According to ML-r2SCAN, orthorhombic Sr6Ca4Al10Ga15Sb5 (Cmcm) has a ħω_p of 1.94 eV.

At the ML-r2SCAN level, AlIrGa (Pnma) shows a plasma energy ħω_p (r2SCAN) of 4.99 eV.